Estimates for ideal, clean interfaces

Crystal, Method, Remark, Ideal work of separation [J/m²]
film of Pm-3m Ti3AlN(100) on F-43m InAs(100), ML-estimated r²SCAN+rVV10, this method failed a lab check: work of separation, 2.59
film of R-3m Ba3Nb2O8(0001) on R-3m Al4C3(0001), ML-estimated r²SCAN+rVV10, -, 0.43
I4/mmm In(001) on R-3m BaSiF6(11-20), ML-estimated r²SCAN+rVV10, this method failed a lab check: work of separation, 0.25
I4/mcm Fe2B(101) on P4/nmm ThOTe(001), ML-estimated r²SCAN+rVV10, this method failed a lab check: work of separation, 1.05
film of P6422 TaSi2(10-11) on C2221 Y3TaO7(010), ML-estimated r²SCAN+rVV10, this method failed a lab check: work of separation, 1.42
Fm-3m Co2FeAl(110) on Pm-3m RbGeI3(100), ML-estimated r²SCAN+rVV10, this method failed a lab check: work of separation, 1.49
film of I4/mmm MoSi2(110) on P6/mmm YCu5(0001), ML-estimated r²SCAN+rVV10, -, 3.55
Fd-3m Si(110) on F-43m GaSb(110), ML-estimated r²SCAN+rVV10, -, 1.58
film of Pnma TiB(101) on Fm-3m PtIn2(111), ML-estimated r²SCAN+rVV10, -, 2.93
film of P63/mmc V2AlC(0001) on P-3m1 SrMg2Bi2(10-11), ML-estimated r²SCAN+rVV10, this method failed a lab check: work of separation, 1.92
Cmcm YSi(001) on I4/mmm Pa(110), ML-estimated r²SCAN+rVV10, -, 2.7
Pnma Co2Si(100) on Cmmm Ta5B6(010), ML-estimated r²SCAN+rVV10, -, 6.25
film of P4/mmm BaNb4O6(100) on P63mc MoN(10-10), ML-estimated r²SCAN+rVV10, -, 3.55
film of Fd-3m MgCu2(111) on P-31c Ti3O(0001), ML-estimated r²SCAN+rVV10, -, 4.08
CoAl(110)/Mo-terminated MoB2(0001) (rhombohedral MoB2 type) stack, ML-estimated r²SCAN+rVV10, "this method has passed no lab check, and failed one on pairs that react", 4.57
film of I4/mcm Ta2Ni(211) on P-3m1 Er2O2Se(0001), ML-estimated r²SCAN+rVV10, this method failed a lab check: work of separation, 2.52